Properties predicted by machine learning for real and hypothetical materials (not first-principles results)

triclinic Pb4B2O7 (P-1, No. 2) by ML-r2SCAN+rVV10 → modulus of elasticity in shear 17 GPa
monoclinic Ta4Ni2Zr (C2/m, No. 12) by ML-DFT (r2SCAN) → modulus of elasticity in shear 67 GPa
hexagonal Cu3Cd2Zn (P63/mmc, No. 194) by ML-DFT (r2SCAN) → modulus of elasticity in shear 45 GPa
trigonal SrMg3Te4 (P3m1, No. 156) by ML-r2SCAN+D4 → modulus of elasticity in shear 12 GPa
monoclinic Pb2CdO2IBr (Cm, No. 8) by ML-r2SCAN+rVV10 → modulus of elasticity in shear 15 GPa
MgCrF6 (P312) by ML-r2SCAN+U → modulus of elasticity in shear 38 GPa
Sr3CrBi2WO11 (P-3m1) by ML-r2SCAN+U → modulus of elasticity in shear 63 GPa
tetragonal TiV5Nb2 (I4/mmm, No. 139) by ML-DFT (r2SCAN) → modulus of elasticity in shear 34 GPa
monoclinic CaRh3Bi2 (C2/m, No. 12) by ML-DFT (r2SCAN) → modulus of elasticity in shear 36 GPa
rhombohedral ZnAlAsS (R3m, No. 160) by ML-r2SCAN+rVV10 → modulus of elasticity in shear 40 GPa
triclinic Fe2VO5 (P1, No. 1) by ML-r2SCAN+U → modulus of elasticity in shear 65 GPa
monoclinic BeTeSe4 (C2/m, No. 12) by ML-r2SCAN+rVV10 → modulus of elasticity in shear 15 GPa
hexagonal Ag5Pb4 (P63/mcm, No. 193) by ML-DFT (r2SCAN) → modulus of elasticity in shear 14 GPa
monoclinic InGa2S3 (C2/m, No. 12) by ML-DFT-LDA → modulus of elasticity in shear 17 GPa
Li6CdZn5V5SbO24 (P1) by ML-DFT (PBEsol) → modulus of elasticity in shear 24 GPa
tetragonal ScMnCoB2 (I-4m2, No. 119) by ML-DFT (r2SCAN) → modulus of elasticity in shear 115 GPa
rhombohedral Ti2Pd3In2 (R-3m, No. 166) by ML-DFT (r2SCAN) → modulus of elasticity in shear 40 GPa
LuAl3O6 (P212121) by ML-DFT (PBEsol) → modulus of elasticity in shear 110 GPa
trigonal Sr3ScRuO6 (P3, No. 143) by ML-DFT (r2SCAN) → modulus of elasticity in shear 60 GPa
hexagonal NaLiCu6B2N2 (P6222, No. 180) by ML-DFT (r2SCAN) → modulus of elasticity in shear 46 GPa
tetragonal V5Mo4Rh (P4/mmm, No. 123) by ML-DFT (r2SCAN) → modulus of elasticity in shear 75 GPa
orthorhombic HfCa2Sb (Cmcm, No. 63) by ML-DFT (r2SCAN) → modulus of elasticity in shear 29 GPa
monoclinic Ir4Cu5O10 (C2/m, No. 12) by ML-DFT (r2SCAN) → modulus of elasticity in shear 39 GPa
monoclinic CaMgNbO4F (C2/c, No. 15) by ML-DFT (r2SCAN) → modulus of elasticity in shear 39 GPa